Machine-learning estimates, not calculations

Compound, Symmetry, System, Method, Kinetic barrier to long-range diffusion [eV]
ZnS, F-43m, "Ta on interstitial sites, q = +2, zinc-blende", ML-predicted r2SCAN, 1.01